Predictions of a model fitted to DFT for real and hypothetical materials (not simulated directly).

ML-DFT (r2SCAN) predicts that V2AlC on an AlAs (110) substrate has an interface energy of 1.18 J/m².